Neural-network predictions for possibly hypothetical materials (not simulated directly):

LaAlSn in P-6m2, (0001) slab by ML-RPBE => adsorption energy of atomic nitrogen at the GGA-RPBE level -1.24 eV
La7Ga3Ir8Pt in R-3, (01-12) slab by an ML model of the study of adsorption in HSE06+D4 (starting from r²SCAN's structures) => oxygen adsorption energy E_ads at the HSE06-D4 level -1.74 eV
Y3Ge in Pnma, (101) slab by ML-BEEF-vdW, on RPBE's structures => OH adsorption energy (BEEF-vdW) -2.81 eV
Ti2Co5B4 in Fmmm, (010) slab by ML-RPBE => adsorption energy of atomic oxygen at the GGA-RPBE level -2.16 eV